compound; symmetry; functional; plasmonic quality factor −ε1/ε2 at 633 nm
tetragonal Ta5Th4Ni; P4/mmm; ML-r2SCAN; 0.41
hexagonal Er6Mg15Al9Co10; P-62m; ML-r2SCAN; 0.21
cubic MgAlPdPt; F-43m; ML-r2SCAN; 2.12
orthorhombic PdNi3Ga; Cmcm; ML-r2SCAN; 0.47
YMgSb5; Cmmm; ML-r2SCAN; 0.48
tetragonal Ac2SnGaN; P4/mmm; ML-r2SCAN; 0.15
orthorhombic W2PtIn; Pmmm; ML-r2SCAN; 0.02
trigonal YMgPt2Ge2; P-3m1; ML-r2SCAN; 0.35
rhombohedral Zr4IrAg; R3m; ML-r2SCAN; 0.15
orthorhombic Sr3Y2In3Sn; Amm2; ML-r2SCAN; 0.16
Zr8AlHf3N12; Cmmm; ML-r2SCAN; 3.52
tetragonal La2Au4Ga3Bi; P-4m2; ML-r2SCAN; 0.20
tetragonal Sr2Pd4Al2B; I4/mmm; ML-r2SCAN; 0.60
orthorhombic Sc2InO2; Pmma; ML-r2SCAN; 0.06
SrPd11Au; C2/m; ML-r2SCAN; 0.45
LaIrPtGa2; I-4m2; ML-r2SCAN; 0.10